Estimates for ideal, clean interfaces

[ML-r2SCAN+rVV10] P-3m1 CaZn2P2(10-11) on Fdd2 Ba3P4(010): work of separation (WoS) = 0.68 J m⁻²
[ML-r2SCAN+rVV10] trigonal SrMg2Bi2(0001) grown on α-BiNbO4(010): work of separation (WoS) = 0.97 J m⁻²
[ML-r2SCAN+rVV10] β′-NbRu(101) grown on orthorhombic AuSn4(110): work of separation (WoS) = 2.75 J m⁻²
[ML-r2SCAN+rVV10] fcc Co(111) grown on trigonal SiO2(10-10) (remark: this method failed a lab check: work of separation): work of separation (WoS) = 2.57 J m⁻²
[ML-r2SCAN+rVV10] Ce(111) on Mo2C(101) (remark: this method has passed no lab check, and failed one on pairs that react): interfacial cleavage energy = 3.83 J m⁻²
[ML-r2SCAN+rVV10] Pm-3m ScAl3(111) on P-3m1 La2O3(0001) (remark: this method failed a lab check: work of separation): work of separation (WoS) = 1.2 J m⁻²
[ML-r2SCAN+rVV10] rhombohedral MoS2(0001) grown on γ-AgI(100): work of separation (WoS) = 0.26 J m⁻²
[ML-r2SCAN+rVV10] Pbcm TlF(001) on Ibam SiS2(100): work of separation (WoS) = 0.15 J m⁻²
[ML-r2SCAN+rVV10] Na(110) on ZnTiO3(10−14) (remark: this method failed a lab check: a work of adhesion's change between two substrates): interfacial cleavage energy = 1.15 J m⁻²
[ML-r2SCAN+rVV10] cubic NaCl(100) grown on tetragonal La2O2Te(102): work of separation (WoS) = 0.61 J m⁻²
[ML-r2SCAN+rVV10] fcc Th(100) grown on orthorhombic MgTi2O5(110) (remark: this method failed a lab check: work of separation): work of separation (WoS) = 1.71 J m⁻²
[ML-r2SCAN+rVV10] Mo(110) on B-terminated MoB2(0001) (remark: this method has passed no lab check, and failed one on pairs that react): interfacial cleavage energy = 4.8 J m⁻²
[ML-r2SCAN+rVV10] Pnma YScO3(001) on Pnma LaCrO3(001): work of separation (WoS) = 3.17 J m⁻²
[ML-r2SCAN+rVV10] P63/mmc TaS2(0001) on R32 Ni3Se2(01-12): work of separation (WoS) = 0.34 J m⁻²
[ML-r2SCAN+rVV10] Ba(110) on Sr-ended SrSnO3(010) (orthorhombic perovskite structure) (remark: this method failed a lab check: a work of adhesion's change between two substrates): interfacial cleavage energy = 1.07 J m⁻²
[ML-r2SCAN+rVV10] P63/mmc Ti2GaC(0001) on I4/mmm In(110): work of separation (WoS) = 3.02 J m⁻²
[ML-r2SCAN+rVV10] Cr(110) on WB(110) (remark: this method has passed no lab check, and failed one on pairs that react): interfacial cleavage energy = 3.92 J m⁻²
[ML-r2SCAN+rVV10] hexagonal Pt2Si3(10-10) grown on AlB2-type YSi2(10-10): work of separation (WoS) = 1.92 J m⁻²
[ML-r2SCAN+rVV10] cubic PbTiO3(100) grown on tetragonal BaTiO3(100): work of separation (WoS) = 2.55 J m⁻²
[ML-r2SCAN+rVV10] CrB-type TaB(001) grown on monoclinic TaAs2(10-1): work of separation (WoS) = 2.76 J m⁻²
[ML-r2SCAN+rVV10] Pm-3m HoRh(110) on P63/mmc MoS2(0001) (remark: this method failed a lab check: work of separation): work of separation (WoS) = 1.43 J m⁻²
[ML-r2SCAN+rVV10] cubic SrTl(100) grown on cubic Pd3Sn(111): work of separation (WoS) = 2.04 J m⁻²
[ML-r2SCAN+rVV10] Pm-3m HoMg(100) on P63/mmc Nb2AlC(0001): work of separation (WoS) = 3.24 J m⁻²
[ML-r2SCAN+rVV10] orthorhombic LaYO3(100) grown on monoclinic TiS3(001): work of separation (WoS) = 0.58 J m⁻²